# Surrogate-model predictions for possibly hypothetical materials (not calculations)

NiYO(PO4) [C2/c]; ML-r²SCAN+U; E_f: -2.8 eV/atom
a-P-Co-Zr-B (29 at.% Co, 19 at.% Zr and 17 at.% B, balance P); ML-r²SCAN (remark: a learned potential made the glass); energy of formation: -0.6 eV/atom
YW2 [I4/mmm], (105)-oriented surface; ML-r²SCAN; surface energy: 1.8 J m⁻²
a-Te-S (49 at.% S, balance Te); ML-r²SCAN with HSE06's shift (remark: a learned potential made the glass; this method failed a lab check); predicted optical band gap (Tauc): 0.8 eV
La2Pt2O5 [R3m]; ML-GW (G₀W₀@r²SCAN); predicted energy band gap: 2.5 eV
Ag2Cr3F8 [P-1], (001) surface, from the bulk band edges; ML-HSE06; IP: 5.5 eV
Bi4GeTe6S [P-3m1]; ML-r²SCAN+rVV10; electron effective mass: 0.22 m0
FrNaSb2Te2Se2 [P-4], temperature: 300; ML-r²SCAN; average lattice thermal conductivity κ_L at 300 K without isotope scattering (Boltzmann transport equation, r2SCAN): 0.27 W/m·K
Sc2V2Ga2Ge3W5 [F-43m], (111)-oriented surface; ML-RPBE; RPBE adsorption energy of CH3: 0.0 eV
Ba12Ag6B [Im-3]; ML-r²SCAN; E_f: -0.1 eV/atom
a-Si0.803C0.053N0.145:H (24 at.% H, mass density 2.205 g cm⁻³); ML-r²SCAN+rVV10 (remark: a learned potential made the glass); Young's modulus: 97 GPa
RhIrGa2 [P4/mmm]; ML-r²SCAN; bulk modulus B_0: 229 GPa
GdY2NCl4 [P-62m]; ML-r²SCAN+rVV10; E_f: -2.4 eV/atom
CdSb4O9 [P42/mnm], at 300 K; ML-r²SCAN; lattice thermal conductivity without isotope scattering: 2.7 W/m·K
BaSiN2 (010)/RbLaO2 (10-14) heterostructure; ML-r²SCAN+rVV10 with HSE06 band edges; valence band lineup (BaSiN2 measured from RbLaO2): 1.8 eV
Os4Ir3Pd [Amm2], (001) surface; ML-r²SCAN; *H2O adsorption energy ΔE from r2SCAN: -0.5 eV
CaTi2O5 [Cmcm]; ML-r²SCAN; electron effective mass: 1.9 m0
K3LaP2S8 [P21/c], K-site Sr; ML-r²SCAN+rVV10 with HSE06 band edges (remark: further charges may be stable); ε(0/-1) − E_v: 3.0 eV
GeTaTe4 [P3m1]; ML-r²SCAN+rVV10; E_f: -0.2 eV/atom
Ba12Si4B2O23 [R-3c], Ba vacancy hopping, ion charge: 2, path: the easiest; ML-r²SCAN on a learned potential's paths; activation energy for migration: 1.4 eV
Br-doped Al at 750 K; ML-r²SCAN; GB segregation free energy: -1.6 eV
NbRh on N-terminated diamond (001); ML-r²SCAN with HSE06 band edges (remark: this method failed a lab check); Schottky barrier height for electrons: 3.4 eV
AgHg2I5 [P1]; ML-HSE06; high-frequency dielectric constant: 5.1
C15H10HgFO [P-1]; ML-HSE06; predicted energy band gap: 3.1 eV